Machine-learning estimates, not calculations

RbI(110) [Fm-3m] on a MgI$_{2}$(0001) [P-3m1] substrate
functional: surrogate r²SCAN+rVV10
work of separation: 0.15 J/m²

CuAl$_{2}$(110) [I4/mcm] on a La$_{2}$BiO$_{2}$(103) [I4/mmm] substrate
functional: surrogate r²SCAN+rVV10
work of separation: 1.48 J/m²

Ni$_{2}$Ge(101) [Pnma] on an AlPO$_{4}$(0001) [P3$_{1}$21] substrate
functional: surrogate r²SCAN+rVV10
remark: this method failed a lab check: work of separation
work of separation: 1.22 J/m²

C2/m NbAs2(001) on Pnma GdAlO3(110)
functional: surrogate r²SCAN+rVV10
remark: this method failed a lab check: work of separation
work of separation: 1.68 J/m²